Note: every value here is a machine-learned estimate of the named method's result; none was calculated or measured. Some random noise has been added.

Going by estimated HSE06, the stepwise interstitial binding energy for the vacancy-centred B3V cluster in diamond cubic Si (Fd-3m) with a single Hf interstitial attached (remark: all defects neutral) should be 5.1 eV.
Applied to an indium substitutional adjacent to a sodium substitutional in diamond cubic silicon, estimated HSE06 gives the binding energy E_b (isolated defects minus complex) for neutral defects as about 1.70 eV.
This section concerns the Co_i defect added to a vacancy with three Sn on neighbouring lattice sites in elemental silicon-I (remark: all defects neutral), whose binding energy of the added interstitial in estimated HSE06 is 2.3 eV.
Going by estimated r2SCAN, the relaxed adhesion energy (work per area to split the interface, minimized over which surface keeps the impurity) for the Li (110)-on-Nb-terminated NbB2 (0001) interface carrying S at an areal density of 13.2 nm^-2 (remark: not checked against measurements) should be 2.0 J/m2.
The estimated r2SCAN functional places the segregation energy (best interface site versus semiconductor bulk, negative values favour pile-up) for one N atom in place of a host Si atom at the Si (100) face beneath a layer of Na (remark: an idealized interface) at about -2.39 eV.
For the Ni interstitial adjacent to a H-on-O substitution in α-quartz GeO₂, estimated HSE06 gives the pairing energy (> 0 is attractive) for neutral defects as about 3.6 eV.
For reference, the estimated r²SCAN+rVV10 relaxed work of adhesion for the Ni (001)/PtCoO2 (01-12) interface after the addition of 1.4e15 C atoms per square centimetre (remark: this method has passed no lab check, and failed one on pairs that react) is about 1.2 J/m2.
Within the estimated HSE06 approximation, the pair binding energy (isolated defects minus complex) for neutral pair from neutral constituents for the lithium-barium pair (Li_i–Ba_W) in 2H-WSe2 takes the value 1.4 eV.
Result for a vacancy–phosphorus defect pair (V(O)–P(Al)) in rhombohedral perovskite lanthanum aluminium oxide, estimated HSE06 level, pairing energy (isolated defects minus complex) for neutral pair from neutral constituents: about 0.74 eV.
For a system consisting of a pair made of a boron vacancy defect and scandium at an interstitial site in zinc-blende BAs, the estimated HSE06 binding energy (> 0 is attractive) for neutral pair from neutral constituents is 3.6 eV.
Modelling the W (110)/Ti2N (111) interface with S impurities at 8.3e14 cm⁻² (remark: this method has passed no lab check, and failed one on pairs that react) with estimated r²SCAN+rVV10, one finds that the work of separation (relaxed, with the impurity staying on whichever surface gives the lower energy) is 1.62 J/m2.
Property: pairing energy (neutral defects, energy released on pairing); system: substitutional calcium on the gallium site neighboring boron at an interstitial site in zinc-blende GaP; estimated HSE06 value: 3.2 eV.
Method: estimated r2SCAN; property: dopant segregation energy (best interface site relative to the semiconductor interior, negative if the interface is preferred); structure: a substitutional In atom at an interface site in the Ti2Pd3/Si (100) stack (remark: an idealized interface); value: about -1.4 eV.
Estimated r2SCAN | P at a site normally held by Ge placed at the Hf2Si-on-Ge (100) interface (remark: an idealized interface) | segregation energy (dopant energy at the best interface site minus that inside the semiconductor) | about -1.9 eV
